Neural-network predictions for possibly hypothetical materials (not first-principles results).

crystal, space group, case, functional, remark, result
Pnma BiCuS2(001) on P-3m1 SnS2(0001), -, -, ML-r2SCAN+rVV10 with HSE06 band edges, -, valence band step from SnS2 to BiCuS2 1.26 eV
N6O, R-3m, -, ML-DFT (PBEsol), -, estimated band-gap energy 3.63 eV
Zn2Ba2O2SeS, No. 156, -, ML-r2SCAN meta-GGA, -, shear modulus of elasticity 26.5 GPa
bilayer Mo2FeI10, -, -, ML-r2SCAN+rVV10, this method failed a lab check, W_sep 0.243 J m⁻²
Cu4Fe2SeS2F3, No. 74, -, ML-DFT (PBEsol), -, bulk modulus K 87 GPa
Sr4OTe3, No. 31, -, ML-r2SCAN meta-GGA, -, hole effective mass 1.03 mₑ
a-Sb10Se64Si26, -, -, an ML model of a learned potential, -, mass density (ρ) 3.53 g/cm³
a-Zr0.56Sc0.22Hf0.14Al0.08O1.85, -, -, ML-r2SCAN meta-GGA, a learned potential made the glass, ε(0) 21.5
"Fm-3m xenon(100) on top of Fm-3m zirconia(111), fit 2", -, -, ML-r2SCAN+rVV10 with HSE06 band edges, -, valence band step from ZrO2 to Xe -0.14 eV
Mg2BeCdS4, I-42m, (102) surface, ML-r2SCAN meta-GGA, -, VBM depth below vacuum 6.54 eV
C2H6ON2, P21/c, -, ML-r2SCAN and r2SCAN+rVV10, -, εs 3.84
Ba3Ga2GeAs4, Pnma, temperature: 300, ML-r2SCAN+rVV10, -, "average lattice thermal conductivity κL at 300 K without isotope scattering (Boltzmann transport equation, r2SCAN) 1.26 W/mK"
Sr2Zn2As3, C2/m, Sn on As's site, ML-r2SCAN with HSE06 band edges, further charges may be stable, ε(0/1+) − Ev 0.08 eV
tantalum iridium germanide TaIr4Ge, No. 11, (102) face, ML-r2SCAN meta-GGA, -, workfunction 4.96 eV
calcium magnesium aluminum antimonide Ca3MgAl4Sb6, No. 189, (11-21) face, ML-r2SCAN meta-GGA, -, workfunction 3.99 eV
samarium cobalt arsenide SmCo2As2, No. 129, (001) face, ML-RPBE, -, N adsorption energy (RPBE) 0.02 eV
Ho0.6Hf0.4O1.7/4H-SiC interface, -, -, ML-r2SCAN with hybrid band edges, a learned potential made the glass; this method failed a lab check; 4f levels left out, conduction band offset (Ho0.6Hf0.4O1.7 relative to 4H-SiC) 0.33 eV
Cd7HgSe7S, Fdd2, "Cd migration by the interstitial mechanism, charge: 2, path: the easiest", ML-r2SCAN+rVV10 on a learned potential's paths, -, diffusion barrier 0.46 eV
V2CN, No. 166, -, "ML-r2SCAN, quasi-harmonic to first order", -, r2SCAN-calculated average linear thermal expansivity at T = 300 K 7.1 10⁻⁶/K
C-terminated Ti3AlC(001) (antiperovskite structure)–gold(111) interface, -, -, ML-r2SCAN+rVV10, this method failed a lab check, ideal work of separation 2.86 J m⁻²
(10-14)-oriented CaSiAs2S6 surface, No. 148, -, ML-r2SCAN+rVV10, -, VBM depth below vacuum 5.76 eV
scandium indium silicide Sc4In3Si, No. 25, -, ML-r2SCAN meta-GGA, -, bulk modulus K 75 GPa
LaPtSrAl2, P4/nmm, -, ML-r2SCAN meta-GGA, -, enthalpy of formation -0.72 eV atom⁻¹
magnesium molybdenum nitride Mg3MoN4, No. 31, substitutional iron on the molybdenum site, ML-DD-RSH-CAM, further charges may be stable, ε(1−/0) − Ev 1.76 eV
Ba-Sc-Sn compound Ba2Sc3Sn4, No. 14, -, ML-r2SCAN meta-GGA, -, estimated band-gap energy 0.00 eV
a-In0.88Sn0.08Al0.04O1.54, -, -, ML-r2SCAN meta-GGA, a learned potential made the glass, ε(0) 15.8
Rb2LiAlH6, Fm-3m, -, ML-HSE06 hybrid DFT, -, clamped-ion dielectric permittivity ε(∞) 3.30
CdZnTe2(110) with a MoNi3 overlayer, -, -, ML-r2SCAN meta-GGA, -, interfacial energy σ 1.19 J m⁻²
scandium zinc germanide ScZn2Ge, No. 123, -, ML-r2SCAN meta-GGA, -, shear modulus of elasticity 62 GPa
(100)-oriented GeBi4Se8 surface, No. 216, from the bulk band edges, ML-HSE06 hybrid DFT, -, VBM depth below vacuum 5.45 eV
In0.5Al0.1875Ga0.3125As/In0.1875Al0.8125As0.6875Sb0.3125 grown on InP(110), -, -, ML-HSE06+SOC, this method failed a lab check, conduction band step from In0.5Al0.1875Ga0.3125As to In0.1875Al0.8125As0.6875Sb0.3125 0.76 eV
Fm-3m nickel(111)/F-43m cadmium telluride (110) Schottky contact, -, -, ML-r2SCAN+rVV10 with HSE06 band edges, this method failed a lab check, n-type Schottky barrier -0.05 eV